Estimated by a model fitted to DFT

compound	space group	system	method	remark	result
zinc-blende Si0.5Ge0.5	-	interstitial O atom neighboring an interstitial N atom, an ordered alloy	estimated DFT-HSE06	shallow levels aren't counted	ε(+/0) − Ev 0.48 eV
monoclinic HfO2	P21/c	Y on Hf's site next to interstitial N	estimated DFT-HSE06	-	binding energy (n-type limit, EF = Ec, energy released on pairing) -0.35 eV
zinc-blende GaP	F-43m	Zr on Ga's site next to a vacancy of P	surrogate DFT-HSE06	-	binding energy ((Zr(Ga)-V(P))^0 from Zr(Ga)^+ + V(P)^-, energy released on pairing) 1.32 eV
rutile GeO2	P42/mnm	C on O's site next to C on O's site	surrogate DFT-HSE06	shallow levels aren't counted	Ec − ε(4+/3+) 2.61 eV
indium phosphide	-	interstitial C atom neighboring S incorporated on the P sublattice	ML-estimated DFT-HSE06	-	binding energy (p-type limit, EF = Ev, energy released on pairing) -0.74 eV
ordered Hf0.5Zr0.5O2	Pc	Na incorporated on the Zr sublattice neighboring Lu incorporated on the Hf sublattice, an ordered alloy	ML-DFT-HSE06	-	binding energy (neutral pair from neutral constituents, energy released on pairing) 0.87 eV
3C-SiC	F-43m	B on Si's site next to Na on C's site	ML-predicted DFT-HSE06	-	binding energy ((B(Si)-Na(C))^0 from B(Si)^- + Na(C)^+, energy released on pairing) 2.58 eV
gallium arsenide	-	Cu incorporated on the Ga sublattice neighboring Al incorporated on the Ga sublattice	surrogate DFT-HSE06	shallow levels aren't counted	ε(0/−) − Ev 0.16 eV
CuAu-I ordered InGaAs2	P-4m2	Na on Ga's site next to a vacancy of In, an ordered alloy	ML-DFT-HSE06	shallow levels aren't counted	ε(0/−) − Ev 0.23 eV
tantalum	Im-3m	interstitial F (F(i)) diffusion, bcc	ML-estimated DFT-r2SCAN	-	migration barrier 0.73 eV
yttrium oxyfluoride	R-3m	interstitial N (N(i)) diffusion, rhombohedral, q = +3	ML-predicted DFT-r2SCAN	-	migration barrier 1.13 eV
tungstenite (tungsten disulfide)	P63/mmc	S-site vacancy neighboring Zn incorporated on the W sublattice	ML-DFT-HSE06	shallow levels aren't counted	ε(−/2−) − Ev 1.04 eV
theta-aluminum oxide	-	interstitial vanadium atom neighboring Be incorporated on the Al sublattice	surrogate DFT-HSE06	-	binding energy ((Be(Al)-vanadium(i))^+ from Be(Al)^- + vanadium(i)^2+, energy released on pairing) 1.93 eV
AlAs	F-43m	Zr migration by the interstitial mechanism, zinc-blende, charge +1	ML-estimated DFT-HSE06	-	migration barrier 2.18 eV
magnesium oxide	-	interstitial Cr atom neighboring Sc incorporated on the Mg sublattice	estimated DFT-HSE06	-	binding energy (neutral pair from neutral constituents, energy released on pairing) 0.76 eV
germanium	-	interstitial Na atom neighboring substitutional Bi	ML-predicted DFT-HSE06	-	binding energy ((Bi(Ge)-Na(i))^0 from Bi(Ge)^+ + Na(i)^+ + 2 e⁻, energy released on pairing) 0.08 eV
indium(III) oxide	Ia-3	interstitial W (W(i)) diffusion, bixbyite, q = +2	ML-predicted DFT-HSE06	-	migration barrier 1.8 eV
rutile tin dioxide	P42/mnm	Mg incorporated on the Sn sublattice neighboring Ge incorporated on the Sn sublattice	estimated DFT-HSE06	-	binding energy ((Ge(Sn)-Mg(Sn))^+ from Ge(Sn)^0 + Mg(Sn)^+, energy released on pairing) 0.54 eV
aluminum nitride	-	N antisite on the Al site neighboring Ga incorporated on the Al sublattice	ML-predicted DFT-HSE06	shallow levels aren't counted	ε(−/2−) − Ev 3.73 eV
ZrO2	P42/nmc	Ti migration by the interstitial mechanism, tetragonal, charge 0	surrogate DFT-HSE06	-	migration barrier 1.89 eV
β-gallium(III) oxide	C2/m	Mo incorporated on the Ga sublattice neighboring Be incorporated on the Ga sublattice	ML-estimated DFT-HSE06	-	binding energy (neutral pair from neutral constituents, energy released on pairing) 2.5 eV
silicon	-	interstitial F atom neighboring substitutional Se	surrogate DFT-HSE06	-	binding energy (EF = Ev + Eg/2, energy released on pairing) 1.16 eV
zinc selenide	-	interstitial Co (Co(i)) diffusion, q = +2	ML-DFT-HSE06	-	migration barrier 0.54 eV
cadmium telluride	-	Br incorporated on the Te sublattice neighboring As incorporated on the Te sublattice	ML-predicted DFT-HSE06	shallow levels aren't counted	ε(2+/0) − Ev 0.02 eV
tetragonal SrTiO3	I4/mcm	N on O's site next to interstitial Be	surrogate DFT-HSE06	-	binding energy (EF = Ev + Eg/2, energy released on pairing) 0.31 eV
2H-tungsten diselenide	-	Li incorporated on the W sublattice neighboring Li incorporated on the W sublattice	surrogate DFT-HSE06	shallow levels aren't counted	ε(0/−) − Ev 0.44 eV
α-quartz silica	-	Se incorporated on the O sublattice neighboring Se incorporated on the O sublattice	estimated DFT-HSE06	shallow levels aren't counted	Ec − ε(+/0) 5.47 eV
Cu2O	Pn-3m	C on O's site next to Na on Cu's site	ML-estimated DFT-HSE06	shallow levels aren't counted	ε(0/−) − Ev 0.94 eV